Estimates from a network trained on simulations for possibly hypothetical materials:

ML-RPBE predicts that a Ni4SrS4(1 1 2) slab (#121) has a RPBE adsorption energy of C of 3.33 eV. ML-r²SCAN predicts that Ti3Sn on amorphous HfO2 with 4.5 O/nm² between them (remark: a learned potential made the glass; this method failed a lab check) has an EWF of 3.70 eV. ML-HSE06 + spin-orbit coupling gives the In0.3125Al0.6875As0.6875P0.1875Sb0.125/InSb interface, coherently strained to (001)-oriented In0.5Al0.5P (remark: this method failed a lab check) an E_c(second layer) - E_c(first layer) of -0.55 eV. ML-r²SCAN predicts that a HfTi2Si6(0 2 1) slab (#63) has a work function φ of 4.75 eV. ML-r²SCAN predicts that a ScCu3NiIr(1 0 0) slab (#221) has a work function φ of 4.29 eV. ML-r2SCAN+rVV10 gives K3Sr2MgHgTe4 (R3m) a hole effective mass m_h* of 2.14 m_e. ML-HSE predicts that SrTm2Se4 (#62) (remark: 4f levels left out) has a predicted electronic band gap of 2.20 eV. ML-r2SCAN+rVV10 with HSE06 band edges predicts that a trigonal Sb2Te (0001) contact on half-Heusler YPtSb (110) (remark: this method failed a lab check) has an electron injection barrier of 0.72 eV. ML-HSE predicts that Al on Cd's site in Cd3SiO5 (P4/nmm) (remark: further charges may be stable) has a charge-state transition level (+1/0) referenced to the VBM of 2.55 eV. ML-r²SCAN gives Mg in the Ta matrix (T = 750 K) a grain-boundary segregation free energy ΔG_seg of -0.63 eV. ML-r²SCAN gives a stack with a mixed oxide of indium (50%) and niobium (50%) between amorphous SiO2 and amorphous HfO2 (remark: a learned potential made the glass; this method failed a lab check; the HfO2 is largely crystalline) a V_th shift of -0.139 V. ML-HSE predicts that YCr4InGa6 (P-1) has a predicted electronic band gap of 0.00 eV.